Approximate values from a learned model for known or invented materials (not simulated directly)

Crystal & Symmetry & System & Method & Remark & Result \\
\hline
amorphous Zr70Sb18Y12 oxide & - & - & ML-r2SCAN & a learned potential made the glass & low-frequency dielectric constant 21 \\
tetragonal HfO$_{2}$ (001)/monoclinic Zn$_{2}$V$_{2}$O$_{7}$ (110) stack & - & - & ML-r2SCAN+rVV10 with HSE06 band edges & - & valence band offset of HfO$_{2}$ with respect to Zn$_{2}$V$_{2}$O$_{7}$ -0.3 eV \\
cubic AlSb (110)/tetragonal TeO$_{2}$ (101) stack & - & - & ML-r2SCAN+rVV10 with HSE06 band edges & - & valence band offset of AlSb with respect to TeO$_{2}$ 2.5 eV \\
Se2 Sr1 Te1 & #6 & Se-site Br & ML-HSE06 & further charges may be stable & ε(+1/0) − E$_{v}$ 0.9 eV \\
a-SiO$_{2}$-SrO-GeO$_{2}$-MgO (12 mol% SrO, 11 mol% GeO$_{2}$ and 7 mol% MgO, balance SiO$_{2}$) & - & - & ML-r2SCAN with HSE06's shift & a learned potential made the glass; this method failed a lab check & estimated Tauc band gap 5.9 eV \\
Ge1 Ir1 K4 & #129 & - & ML-r2SCAN & - & estimated band-gap energy 0.0 eV \\
amorphous Hf58Pt24Ti18 oxide & - & - & ML-r2SCAN+rVV10 & a learned potential made the glass & elastic modulus 126 GPa \\
P1 Rb2 Se5 & #2 & - & ML-r2SCAN+rVV10 & - & m$_{h}$ 1.9 mₑ \\